Surrogate-model predictions

crystal; functional; separation work [J/m2]
SrMg2N2(0001) [P-3m1]/Nd2O2S(0001) [P-3m1]; estimated r²SCAN+rVV10; 0.8
P-3m1 SrMg2Bi2(0001) on R-3m Sb2Te3(0001); estimated r²SCAN+rVV10; 0.38